Estimated by a model fitted to DFT

Q: What does ML-estimated r2SCAN+rVV10 give for Bi(0001)/BaO-ended cubic perovskite-structured BaSnO3(001) (remark: this method failed a lab check: a work of adhesion's change between two substrates)?
A: The work of interfacial separation per unit area is 0.4 J/m².

Task: estimate the ML-estimated r2SCAN+rVV10 result for Pm-3m ScAl3(100) on I-4 Ni3P(110).
Answer: interface separation energy 3 J/m²

Q: What does ML-estimated r2SCAN+rVV10 give for tetragonal PaAs2(001) on top of cubic TiN(100)?
A: The interface separation energy is 0.9 J/m².

Task: estimate the ML-estimated r2SCAN+rVV10 result for monoclinic ZrTe3(10-1) on top of hexagonal Cd(10-10).
Answer: interface separation energy 0.8 J/m²